## V4FeCoO12 (P1, No. 1), evaluated at temperature T = 300 K
ML-r²SCAN+U results
isotopically pure lattice thermal conductivity: 2.3 W/(m K)

## CdCs2P2O7 (C2/c, No. 15)
ML-r2SCAN meta-GGA results
static permittivity: 7